Surrogate-model predictions

We ran ML-predicted r2SCAN+rVV10 on a tetragonal Hf₃Si₂(100)/orthorhombic Co₂Si(100) junction and found that its work of separation is 6.02 J/m^2.
When a trigonal MgCl₂(0001)/rhombohedral BaGeF₆(112̄0) junction is calculated with ML-predicted r2SCAN+rVV10, the work of separation is 0.17 J/m^2.
When a rhombohedral Bi(011̄2)/tetragonal Hf₂Si(001) junction is calculated with ML-predicted r2SCAN+rVV10, the work of separation is 2.66 J/m^2.
When the Sc(0001)–Mo-terminated Mo₃Si(001) interface is calculated with ML-predicted r2SCAN+rVV10 (remark: this method has passed no lab check, and failed one on pairs that react), the work of separation is 3.56 J/m^2.
When a trigonal Co₂AlSi₂(112̄0)/CsCl-type NdZn(100) junction is calculated with ML-predicted r2SCAN+rVV10, the work of separation is 2.8 J/m^2.
We ran ML-predicted r2SCAN+rVV10 on I4/mmm MoSi2(110) on P63/mmc Ti3AlC2(0001) and found that its work of separation is 4.69 J/m^2.
We ran ML-predicted r2SCAN+rVV10 on Pm-3n Mo3Ge(100) on Fm-3m NbN(100) and found that its work of separation is 3.05 J/m^2.
We ran ML-predicted r2SCAN+rVV10 on a cubic YSb(100)/tetragonal MoSi₂(001) junction and found that its work of separation is 1.61 J/m^2.
When a monoclinic ZrTe₃(001)/orthorhombic YGe₃(010) junction is calculated with ML-predicted r2SCAN+rVV10, the work of separation is 1.77 J/m^2.
When a C15 HfMo₂(111)/L12 VIr₃(100) junction is calculated with ML-predicted r2SCAN+rVV10, the work of separation is 6.24 J/m^2.
We ran ML-predicted r2SCAN+rVV10 on an orthorhombic P(010)/perovskite YScO₃(100) junction and found that its work of separation is 0.47 J/m^2.
We ran ML-predicted r2SCAN+rVV10 on a cubic VH₂(110)/tetragonal ZrAl₃(001) junction and found that its work of separation is 2.75 J/m^2.
We ran ML-predicted r2SCAN+rVV10 on Fm-3m ZrB12(110) on P2/c InNbO4(110) (remark: this method failed a lab check: work of separation) and found that its work of separation is 2.5 J/m^2.
We ran ML-predicted r2SCAN+rVV10 on a hexagonal AuSn(0001)/tetragonal Pd₄Se(110) junction and found that its work of separation is 2.87 J/m^2.
We ran ML-predicted r2SCAN+rVV10 on P63/m Ti3Se4(10-10) on I4/mmm Ba2HfS4(001) (remark: this method failed a lab check: work of separation) and found that its work of separation is 1.08 J/m^2.
We ran ML-predicted r2SCAN+rVV10 on an α-CdP₂(100)/tetragonal Ga₂AsP(100) [zincblende (110)] junction and found that its work of separation is 1.05 J/m^2.
We ran ML-predicted r2SCAN+rVV10 on the Cu₃Au(111)–Ti₂N(110) interface (remark: this method has passed no lab check, and failed one on pairs that react) and found that its work of separation is 3.21 J/m^2.
We ran ML-predicted r2SCAN+rVV10 on the Os(0001)–AlN(112̄0) interface (remark: this method failed its lab check) and found that its work of separation is 2.27 J/m^2.
When Pbam Y4C5(010) on Pnma IrSi(010) is calculated with ML-predicted r2SCAN+rVV10, the work of separation is 3.3 J/m^2.
We ran ML-predicted r2SCAN+rVV10 on a trigonal Pr₂O₃(0001)/tetragonal Bi₂O₂Se(101) junction and found that its work of separation is 0.64 J/m^2.
We ran ML-predicted r2SCAN+rVV10 on P6/mmm La10Si8O3(10-10) on Cmcm CaAg(111) and found that its work of separation is 1.44 J/m^2.
When a ZrSi2-type HfGe₂(010)/rock-salt HoAs(100) junction is calculated with ML-predicted r2SCAN+rVV10, the work of separation is 1.5 J/m^2.
We ran ML-predicted r2SCAN+rVV10 on a tetragonal Sn(100)/orthorhombic Ba₃P₄(110) junction (remark: this method failed a lab check: work of separation) and found that its work of separation is 0.71 J/m^2.
We ran ML-predicted r2SCAN+rVV10 on a monoclinic Sr₂Ru₃O₁₀(100)/monoclinic Ni₅Ge₃(110) junction and found that its work of separation is 1.88 J/m^2.
When a hexagonal Ru(0001)/hexagonal Sr(0001) junction is calculated with ML-predicted r2SCAN+rVV10, the work of separation is 2.49 J/m^2.
We ran ML-predicted r2SCAN+rVV10 on P63/mmc Ru(0001) on P63/mmc Ta2AlC(0001) and found that its work of separation is 6.12 J/m^2.
When a zircon-type NbBO₄(100)/tetragonal Cu₂ZnGeSe₄(101) junction is calculated with ML-predicted r2SCAN+rVV10, the work of separation is 0.43 J/m^2.
When a cubic Ir₃Ge₇(100)/tetragonal TmOI(001) junction is calculated with ML-predicted r2SCAN+rVV10 (remark: this method failed a lab check: work of separation), the work of separation is 0.42 J/m^2.
We ran ML-predicted r2SCAN+rVV10 on Pm-3m SrMg(100) on Fm-3m PbTe(100) (remark: this method failed a lab check: work of separation) and found that its work of separation is 1.13 J/m^2.
We ran ML-predicted r2SCAN+rVV10 on an orthorhombic Cu₃Ge(001)/trigonal SrZn₂P₂(0001) junction (remark: this method failed a lab check: work of separation) and found that its work of separation is 1.31 J/m^2.
When the Au(111)–LaAlO₃(101̄4) interface is calculated with ML-predicted r2SCAN+rVV10 (remark: this method failed a lab check: a work of adhesion's change between two substrates), the work of separation is 0.78 J/m^2.
When a trigonal Sb₂Te(0001)/antifluorite Mg₂Si(111) junction is calculated with ML-predicted r2SCAN+rVV10 (remark: this method failed a lab check: work of separation), the work of separation is 0.72 J/m^2.